Pd3Cd5Te [P-4m2, tetragonal] by ML-HSE06 => estimated band gap 0.0 eV
BaSc2S4 [I-42d] by ML-HSE06 => estimated band gap 2.9 eV
SrCu3Ni4V16O48 [C2] by ML-HSE06 => estimated band gap 3.2 eV
Y2ScAs2 [P4/mbm, tetragonal] by ML-HSE06 => estimated band gap 0.0 eV
PdPtS [C2/m] by ML-HSE06 => estimated band gap 0.0 eV
HgZn15Ga2Al2Se16Cl12 [P-4, tetragonal] by ML-HSE06 => estimated band gap 2.7 eV
Tl2GaAlTe4 [I-42m] by ML-DD-r²SCANH with spin-orbit coupling => estimated band gap 1.0 eV
Mn12P2AuClO24 [P4mm, tetragonal] by ML-HSE06 => estimated band gap 1.4 eV
NiO5S [P4/mmm, tetragonal] by ML-HSE06 => estimated band gap 0.6 eV
CsKNaTlF6 [P2_1, monoclinic] by ML-HSE06 => estimated band gap 5.5 eV
B7H5N [C2/c, monoclinic] by ML-HSE06 => estimated band gap 4.9 eV
Mo2P2O11 [Cm, monoclinic] by ML-HSE06 => estimated band gap 3.6 eV
EuCrN [Pnma] by ML-HSE06 => estimated band gap 0.0 eV
Ba4LiTe3As3 [C2/m] by ML-HSEsol => estimated band gap 1.0 eV
ZnCr2Nb2S8 [Imm2, orthorhombic] by ML-HSE06 => estimated band gap 0.3 eV
Tl3TiF6 [Immm, orthorhombic] by ML-HSE06 => estimated band gap 2.3 eV
Rb2KEuF6 [P4/nmm, tetragonal] by ML-HSE06 => estimated band gap 5.0 eV
Sn5Si [Imm2] by ML-HSE06 => estimated band gap 0.2 eV
Te3KBa2As2 [C2] by ML-HSE06 => estimated band gap 1.1 eV
Fr2Ca6PdPb2Cl22 [R-3m, rhombohedral] by ML-HSE06 => estimated band gap 2.7 eV
Cs6CuAg2Cl9 [P1, triclinic] by ML-HSE06 => estimated band gap 3.9 eV
SrBi2PtO6 [R3, rhombohedral] by ML-HSE06 => estimated band gap 2.7 eV
CuTh2Nb3O12 [C2/c, monoclinic] by ML-HSE06 => estimated band gap 2.8 eV
TlSeS [C2, monoclinic] by ML-G0W0 with spin-orbit coupling => estimated band gap 1.4 eV